Estimated by a model fitted to DFT

We ran estimated r2SCAN+rVV10 on Fm-3m Rb₂S(111) grown on P-3m1 La₂O₂Se(0001) and found that its ideal work of separation is 0.24 J/m2.
We ran estimated r2SCAN+rVV10 on I-42d ZnSnSb₂(100) grown on Fm-3m NaI(100) and found that its ideal work of separation is 0.22 J/m2.
When R-3m KLaO₂(0001) grown on F-43m ZnS(110) is calculated with estimated r2SCAN+rVV10, the ideal work of separation is 0.19 J/m2.
When P4/nmm LaOCl(001) grown on P4/nmm SrHBr(001) is calculated with estimated r2SCAN+rVV10, the ideal work of separation is 0.62 J/m2.
When P6/mmm YSi₂(11-20) grown on I4₁/amd YPO₄(100) is calculated with estimated r2SCAN+rVV10 (remark: this method failed a lab check: work of separation), the ideal work of separation is 0.54 J/m2.
When R-3m Bi(0001) on Pnma Ni2Ge(001) is calculated with estimated r2SCAN+rVV10, the ideal work of separation is 1.82 J/m2.
We ran estimated r2SCAN+rVV10 on the Ta-ended Ta₂N(0001)–Ce(111) interface (remark: this method has passed no lab check, and failed one on pairs that react) and found that its ideal work of separation is 3.48 J/m2.
We ran estimated r2SCAN+rVV10 on P-3m1 Pd3P2S8(0001) on Fm-3m SrF2(111) and found that its ideal work of separation is 0.11 J/m2.
When Fm-3m ThGe(100) grown on F-43m YNiSb(100) is calculated with estimated r2SCAN+rVV10 (remark: this method failed a lab check: work of separation), the ideal work of separation is 2.61 J/m2.
When Fm-3m ThSe(100) grown on Pm-3m TbZn(110) is calculated with estimated r2SCAN+rVV10, the ideal work of separation is 1.54 J/m2.
We ran estimated r2SCAN+rVV10 on Cmmm Nb₅B₆(010) grown on Fm-3m Na₂Se(110) (remark: this method failed a lab check: work of separation) and found that its ideal work of separation is 1.22 J/m2.
When P-43m Cu3TaTe4(110) on C2/m Zn2V2O7(110) is calculated with estimated r2SCAN+rVV10, the ideal work of separation is 0.5 J/m2.